Approximate values from a learned model.

With ML-r2SCAN, we obtain for monoclinic BaSrC2O6 (space group P21/m) a static dielectric constant ε_0 of 9.3. Calculations on a-BaO-Ta2O5-GeO2 (24.2 mol% Ta2O5 and 9.9 mol% GeO2, balance BaO) with ML-r2SCAN+rVV10 (remark: a learned potential made the glass) yield a material density of 6.28 g/cm³.